According to ML-r²SCAN+D3, glassy Si<sub>35</sub>As<sub>21</sub>Te<sub>29</sub>Se<sub>15</sub> (at.%) (remark: a learned potential made the glass) has an energy of formation (E<sub>form</sub>) of 0.0 eV/atom.